Surrogate-model predictions

Within ML-HSE06 hybrid DFT, a P dopant on an O site neighboring a vanadium interstitial in θ-Al2O3 (remark: shallow levels aren't counted) is found to have a transition level (5+/4+) above Ev of 0.5 eV.
Within estimated HSE06, the Fe-on-Ga substitution in the first coordination shell of the O_i defect in wurtzite GaN (remark: shallow levels aren't counted) is found to have a +1/0 charge-state transition energy above the VBM of 0.62 eV.
Within surrogate r2SCAN, C on interstitial sites [-1] in AlAs (zinc-blende) is found to have a hopping barrier for long-range diffusion of 1 eV.
Within ML-HSE06, an iron interstitial beside a silicon atom occupying a gallium site in InGaZnO4 (P2/m) (an ordered alloy) is found to have a defect-pair binding energy for Si_Ga(+1) + Fe_i(+1) → Si_Ga–Fe_i(+2) of -0.28 eV.
Within ML-predicted HSE06, Br_F with a neighbouring V_F carrying total charge +1 in orthorhombic YF3 is found to have an activation energy for migration of 1.14 eV.
Within ML-HSE06, Ge on the Si sublattice with As on the Si sublattice as its nearest neighbour in silicon is found to have an energy gain upon As_Si(+1) + Ge_Si(0) → As_Si–Ge_Si(+1) of -0.01 eV.
C on Ga's site next to P on Ga's site in β-Ga2O3 was studied in surrogate HSE06 (remark: shallow levels aren't counted), where its ε(+3/+1) above the valence band maximum equals 3.17 eV.
A complex of a germanium atom occupying a carbon site and germanium on the carbon site in 4H-SiC was studied in surrogate HSE06, where its charge-conserving binding energy for Ge_C(+1) + Ge_C(+1) → Ge_C–Ge_C(+2) equals 0.27 eV.
Within surrogate HSE06, C on O's site next to S on O's site in rutile SnO2 (P42/mnm) (remark: shallow levels aren't counted) is found to have an energy of the +2/0 transition below the conduction band bottom of 0.28 eV.
Within estimated HSE06, C on La's site next to Sc on La's site in hexagonal La2O3 (P-3m1) (remark: shallow levels aren't counted) is found to have a +4/+3 level, VBM-referenced of 0.32 eV.
A defect pair of a substitutional Mg impurity at the Hf site and vanadium in an interstitial position in monoclinic HfO<sub>2</sub> was studied in ML-HSE06, where its binding energy E<sub>b</sub> (neutral pair from neutral constituents, energy released on pairing) equals 6.48 eV.
Within ML-estimated r2SCAN, interstitial H diffusion in SiO2 (P3221) (α-quartz, charge +1) is found to have a kinetic barrier to long-range diffusion of 0.49 eV.